Approximate values from a learned model for materials that may not exist:

Task: estimate the ML-r2SCAN+rVV10 result for orthorhombic CoZnS2 (Aem2) (temperature: 300 K).
Answer: lattice component of thermal diffusivity 12.0 mm²/s